Machine-learning estimates, not calculations

compound & functional & remark & work per unit area to separate the interface into two free surfaces [J m⁻²] \\
\hline
tetragonal Ta2Se (001)/orthorhombic iron diphosphide (101) interface & estimated r2SCAN+rVV10 & this method failed a lab check: work of separation & 0.58 \\